Crystal  Space group  Case  Theory  WF [eV]
VZnC  #139  (3 0 1) surface  ML-r²SCAN  4.2
Mn₅Nb₃V₂  #129  (0 0 1) surface  ML-r²SCAN  3.7